Estimates, from a fitted model

# ML-estimated band gap [electronvolts]; ML-estimated melting point [K]; ML-estimated high-frequency dielectric constant
Fm-3m Rb2LiInBr6: 3.6 789 3.12
BeAl1.9Fe0.1O4: 5.0 2029 2.98
P2_1/c AsBiO3: 2.9 937 4.99
K5Zn4Si5H4S17N: 3.8 907 3.85
Ba2Cd0.05Zn0.95Se3: 2.7 1500 5.6
RbSe2O6: 3.8 596 3.00
K2CaO2: 4.4 1397 2.93
Bi4S4IBr3: 1.7 800 8.8